crystal	symmetry	theory	sunlight absorbed by an opaque piece [%]
La2ScMg	P4/mmm	ML-r²SCAN	35.4
LaNi6Ga6	Immm, no. 71	ML-r²SCAN	39.7
CoAg2Ga8	C2/m, no. 12	ML-r²SCAN	29.4
MgAgHfGe2	I-4m2, no. 119	ML-r²SCAN	45.7
CsHfZr14Ti	P-42m, no. 111	ML-r²SCAN	38.3
La4Sb5Te	R-3m	ML-r²SCAN+rVV10	53.8
Ag3AuPa2	Cmmm, no. 65	ML-r²SCAN	36.9
AuZn2In2	C2/c	ML-r²SCAN	19.1
Mg2Mn8Ge	C2/m, no. 12	ML-r²SCAN	43.2
NiFe2Ga3	P4/mmm, no. 123	ML-r²SCAN	43.4
LaScNi2B2C2	P4mm, no. 99	ML-r²SCAN	49.9
Ru8RhAu3	P4/mmm, no. 123	ML-r²SCAN	22.3
Ca2Cu2Zn3	C2/m, no. 12	ML-r²SCAN	28.3
Nd2NiSbP5Ir7	P4/mmm, no. 123	ML-r²SCAN	48.4
BaYAl4Au4	P-62m, no. 189	ML-r²SCAN	38.3
Sc3Pt12Sb	P4/mmm, no. 123	ML-r²SCAN	42.2
LaAuGa2Ge	Imm2, no. 44	ML-r²SCAN	38.2
Y3Te6Al5	F-43m, no. 216	ML-r²SCAN	60.3
HfIr3Al2	R-3, no. 148	ML-r²SCAN	46.7
Sr3Mg	Pmmm, no. 47	ML-r²SCAN	31.5
Ga2CuAl4Ge3	P-4m2, no. 115	ML-r²SCAN	25.3
La4NiGa	C2/c, no. 15	ML-r²SCAN	36.3
Ti12VTeIr10	C2/m, no. 12	ML-r²SCAN	42.1
La2AlCu4Zn3	P-4m2, no. 115	ML-r²SCAN	31.0